Estimates, from a fitted model

ML-estimated fundamental gap [eV]:
Sr3Mn2O7: 1.39
NaRuO3: 0.15
GaO9Br3: 4.85
Sr2Zn0.99Cd0.01MoO6: 2.72
P63/m Sc(HO)3: 5.94
NaC3: 3.57
Rb4Re6S13: 0.80
CaSr2N2: 1.82
Gd1.92Y0.08O3: 5.50
K3.4Co1.6TeO6: 2.28
Cu2MoSO7: 2.12
PbO3: 2.15
CaY2S4: 2.97
ZrS1.7Se0.3 (No. 164): 1.57
BaAsTe2.77Se0.23: 0.78
K8MnNbAgS8: 2.33